Properties predicted by machine learning (not first-principles results)

1. YU3O9 [Cmmm]: ML-hybrid DFT (HSE06) predicted E_gap 2.86 eV